Approximate values from a learned model for real and hypothetical materials (not first-principles results)

| compound | space group | theory | absorptive part of the interband relative permittivity at 0.75 eV |
|---|---|---|---|
| Cr21CoTe9Se15 | C2/m | ML-DFT (r2SCAN) | 15.2 |
| La14Rh11Sc3 | C2/m, monoclinic | ML-DFT (r2SCAN) | 40.4 |
| MgAl8Ag15Ge3Au9 | P3m1 | ML-DFT (r2SCAN) | 69 |
| Au2Cu2Ti3 | I4/mmm, tetragonal | ML-DFT (r2SCAN) | 28.9 |
| CaMg5Pu2Si10Y6 | P-3m1, trigonal | ML-DFT (r2SCAN) | 19.1 |
| TiZn5In2Co4Rh | Pmm2 | ML-DFT (r2SCAN) | 39.2 |
| Ag2LaSb4Y | P4mm, tetragonal | ML-r2SCAN+rVV10 | 15.5 |
| CoMn2Sn | F-43m, cubic | ML-DFT (r2SCAN) | 17.9 |
| Ca2GaSn | P4/mmm, tetragonal | ML-DFT (r2SCAN) | 21.7 |
| Ho5TiSe5 | C2/m | ML-r2SCAN+rVV10 | 24.5 |
| Ge3IrNi2Pt13 | P-4b2, tetragonal | ML-DFT (r2SCAN) | 69 |
| Ge3Ir6Pd2Th2 | R3m, rhombohedral | ML-DFT (r2SCAN) | 44.6 |
| Cu3Ti8Zn | Amm2, orthorhombic | ML-DFT (r2SCAN) | 49.0 |
| SSe3Si2Y6 | P4/mmm, tetragonal | ML-DFT (r2SCAN) | 5.3 |
| InTi2Si2 | P4/mbm | ML-DFT (r2SCAN) | 38.2 |
| Ir2PtSb | P2/m, monoclinic | ML-DFT (r2SCAN) | 40.0 |
| CoRuSnZr | Pm, monoclinic | ML-DFT (r2SCAN) | 21.8 |
| Co3Cu3Sc2 | Cmcm, orthorhombic | ML-DFT (r2SCAN) | 46.2 |
| Au3Ba2Ge5 | Ibam, orthorhombic | ML-DFT (r2SCAN) | 49.1 |
| AlSiVZr | F-43m, cubic | ML-DFT (r2SCAN) | 38.1 |
| Ce6In5Sb | P2/m | ML-DFT (r2SCAN) | 44.8 |
| YbMgY | Pnma | ML-DFT (r2SCAN) | 56 |
| Mg3Zn8 | C2/m, monoclinic | ML-DFT (r2SCAN) | 89 |
| SrLaNi10 | P4/mmm | ML-DFT (r2SCAN) | 53 |
| NbNiSe2 | P21/c | ML-r2SCAN+rVV10 | 16.7 |
| InMgSc | P-62m, hexagonal | ML-DFT (r2SCAN) | 40.7 |
| BiSi2 | Fmmm, orthorhombic | ML-r2SCAN+rVV10 | 8.5 |
| Ni3Pt13 | Im-3m, cubic | ML-DFT (r2SCAN) | 76 |
| Sc2Cu2In | P4/mbm | ML-DFT (r2SCAN) | 35.8 |
| Ag2RhY3 | P4/mmm, tetragonal | ML-DFT (r2SCAN) | 33.5 |
| AsBiNi2 | Pbcm, orthorhombic | ML-DFT (r2SCAN) | 66 |
| Cr2V6W | Fmmm, orthorhombic | ML-DFT (r2SCAN) | 34.3 |